Properties predicted by machine learning for real and hypothetical materials

[ML-RPBE] Hf6Ta3Zn2NiIr3(151) slab [Cmmm]: RPBE adsorption energy of N = -2.4 eV
[ML-r2SCAN meta-GGA] InNi5Sn4PdPt6(110) slab [I4mm]: H adsorption energy (r2SCAN) = -0.6 eV
[ML-RPBE] YScMg2Ag4 [R-3m], (10-11) surface: RPBE adsorption energy of H = -0.4 eV
[ML-RPBE] Ti11Co4Ga9 [Cmmm], (100) surface: ΔE_ads(OH) at the RPBE level = -2.0 eV
[ML-RPBE] NiTeO4 [Cmmm], (111) surface: RPBE adsorption energy of Cl = 0.2 eV
[ML-r2SCAN meta-GGA] InCo8(301) slab [I4/mmm]: adsorption energy of CO calculated with the r²SCAN functional = -1.8 eV
[ML-r2SCAN meta-GGA] ScZn9Cu2NiIr(01-15) slab [R-3m]: H adsorption energy (r2SCAN) = -0.6 eV
[ML-r2SCAN meta-GGA] ReN3(0001) slab [P6_3/mmc]: adsorption energy of H2O calculated with the r²SCAN functional = -0.6 eV
[an ML model of the study of adsorption in HSE06 (starting from r2SCAN's structures)] Li6RuH8 [P21/m], (10-2) surface: HSE06 adsorption energy of OH = 0.3 eV
[ML-RPBE] Li2PtGa(110) slab [F-43m]: RPBE adsorption energy of H = -0.3 eV
[ML-RPBE] ScHfRuZn [P4mm], (100) surface: RPBE adsorption energy of S = -3.2 eV
[ML-r2SCAN meta-GGA] Ta2Mo(105) slab [I4/mmm]: adsorption energy of CO calculated with the r²SCAN functional = -2.9 eV